{"formula": "Bi2Te3", "sg": "No. 12", "case": "H in an interstitial position", "xc": "ML-r2SCAN+rVV10 with HSE06 band edges", "remark": "further charges may be stable", "trap level E_t − E_v (0/+1) [eV]": 0.5}
{"formula": "Ba2Pt4BiSb3", "sg": "No. 115", "xc": "ML-r2SCAN+rVV10", "bulk modulus [GPa]": 96}
{"formula": "amorphous hafnium oxide with an iridium trisilicide metal gate, interfacial oxygen 4.5 nm⁻²", "xc": "ML-DFT-r2SCAN", "remark": "a learned potential made the glass", "work per unit area to separate the interface without relaxation [J m-2]": 3.2}
{"formula": "AuIn4 (1 0 1) surface", "sg": "No. 68", "xc": "ML-DFT-r2SCAN", "E_ads of NH3 (r2SCAN) [eV]": -0.5}
{"formula": "HfLa2", "sg": "No. 229", "case": "La vacancy hopping, path: the easiest", "xc": "ML-r2SCAN+rVV10 on a learned potential's paths", "E_m [eV]": 0.4}
{"formula": "TeFe2B2 (0 0 1) surface", "sg": "No. 139", "xc": "ML-DFT-r2SCAN", "work function φ [eV]": 4.4}
{"formula": "LiSnPS", "sg": "No. 2", "case": "S antisite on the P site", "xc": "ML-r2SCAN with HSE06 band edges", "remark": "further charges may be stable", "trap level E_t − E_v (−1/0) [eV]": 1.5}
{"formula": "BaPdPtP2", "sg": "No. 129", "xc": "ML-DFT-HSE06", "predicted E_gap [eV]": 0.0}
{"formula": "amorphous SiO2/HfO2 with a mixed-oxide dipole layer (50% Ga, 50% Y, 10.9×10¹⁴ cations/cm²)", "xc": "ML-DFT-r2SCAN", "remark": "a learned potential made the glass; this method failed a lab check; the HfO2 is largely crystalline", "threshold voltage shift [V]": -0.17}
{"formula": "face-centered cubic platinum(111) deposited on NaCl-type holmium nitride (100)", "xc": "ML-r2SCAN+rVV10 with HSE06 band edges", "remark": "this method failed a lab check; 4f levels left out", "barrier height Φ_Bn [eV]": 0.2}
{"formula": "AuFeZn2", "sg": "No. 99", "xc": "ML-DFT-r2SCAN", "plasma frequency ω_p [eV]": 6.1}
{"formula": "LiNdGeO4", "sg": "No. 60", "xc": "ML-r2SCAN+rVV10", "remark": "4f levels left out", "predicted E_gap [eV]": 4.8}
{"formula": "Ca5Zr3Fe2O13", "sg": "No. 32", "xc": "ML-DFT-r2SCAN", "r2SCAN electronic dielectric constant": 4.4}
{"formula": "Cu5SiSbS7", "sg": "No. 4", "xc": "ML-DFT-HSE06", "predicted E_gap [eV]": 1.3}
{"formula": "Pt5CdSb (0 0 1) surface", "sg": "No. 123", "xc": "ML-RPBE", "E_ads(Cl) from RPBE [eV]": -0.4}
{"formula": "single-layer titanium trisulfide in contact with rhodium(110)", "xc": "ML-r2SCAN+rVV10 with HSE06 band edges", "remark": "this method failed a lab check", "barrier height Φ_Bn [eV]": 0.2}
{"formula": "HoCoNi2B2", "sg": "No. 5", "case": "neutral Ho vacancy, in the holmium-rich limit", "xc": "ML-DFT-r2SCAN", "formation energy [eV]": 4.3}
{"formula": "Fe6TaO8", "sg": "P-1", "case": "neutral O vacancy, O-rich", "xc": "ML-DFT-r2SCAN", "formation energy [eV]": 4.5}
{"formula": "Im-3m Ta(110) on R-3m Bi2Te2Se(0001)", "xc": "ML-r2SCAN+rVV10", "remark": "this method failed a lab check", "separation work [J m-2]": 2.1}
{"formula": "Dy5Ga2Te2", "sg": "Cmce", "xc": "ML-DFT-r2SCAN", "E_f [eV/atom]": -1.1}
{"formula": "Ba12Sr18Te15O10", "sg": "No. 123", "xc": "ML-r2SCAN+rVV10", "plasma frequency ω_p [eV]": 1.7}
{"formula": "Mo2FeC2 (2 0 1) surface", "sg": "No. 127", "xc": "ML-RPBE", "adsorption energy of CO calculated with the RPBE functional [eV]": -1.4}
{"formula": "Ca2SnSe4", "sg": "P2", "case": "(010) surface, from the bulk band edges", "xc": "ML-DFT-HSE06", "E_vac − E_VBM [eV]": 5.9}
{"formula": "RuSi2 (2 0 -1) surface", "sg": "No. 12", "xc": "ML-DFT-r2SCAN", "E_surf [J m-2]": 1.6}